# Estimates from a network trained on simulations for possibly hypothetical materials (not simulated directly)

Formula; Theory; ΦBn [eV]
Os(0001) on CdF2(111); ML-r²SCAN+rVV10 with HSE06 band edges; 0.74
Ir(001) on LiNbO3(11−20); ML-r²SCAN+rVV10 with HSE06 band edges; 1.47
CoAl(110) on TiO2(100) (rutile structure); ML-r²SCAN+rVV10 with HSE06 band edges; 0.34
Ag(111) on Nb2O5(100) (B-type pentoxide structure); ML-r²SCAN+rVV10 with HSE06 band edges; 0.28